ML-r²SCAN predicts that MoTi$_3$As$_4$ (#164) has an energy of formation of -0.84 eV per atom.
ML-r²SCAN predicts that Be$_3$Sr$_2$O$_2$Se$_2$ (#139) has an energy of formation of -1.97 eV per atom.
ML-r²SCAN predicts that Al$_6$In$_5$Sn$_4$Ge$_2$Rh$_3$ (#63) has an energy of formation of -0.23 eV per atom.
ML-r²SCAN predicts that LaSI (lanthanum sulfide iodide) (#166) has an energy of formation of -2.17 eV per atom.
ML-r²SCAN+U predicts that Mo$_4$PuLi$_{14}$O$_{21}$ (#67) has an energy of formation of -2.36 eV per atom.
ML-r²SCAN gives Mo$_6$Ga$_3$AlF (#5) an energy of formation of -0.35 eV per atom.
ML-r²SCAN gives MoCr$_4$V$_3$Mn$_4$ (#99) an energy of formation of -0.04 eV per atom.
ML-r²SCAN gives TiTa4B10 (C2/m) an energy of formation of -0.79 eV per atom.